Output of a DFT surrogate for known or invented materials (not calculations).

Within ML-r2SCAN meta-GGA, amorphous Al59Sr15Hf15Zr11 oxide (remark: a learned potential made the glass) is found to have a low-frequency dielectric constant of 12.0.
amorphous Al0.87Sc0.13O1.128N0.248 was studied in ML-r2SCAN meta-GGA (remark: a learned potential made the glass), where its low-frequency dielectric constant equals 10.2.